At the ML-r2SCAN+U shifted to the HSE06 gap level, FeBi4O7 [P2_1/m] shows a predicted absorption edge offset above E_g of 0.52 eV. According to ML-r2SCAN+rVV10 shifted to the HSE06 gap, CsRb2TlCl6 [R-3] has a predicted absorption edge offset above E_g of 0.14 eV.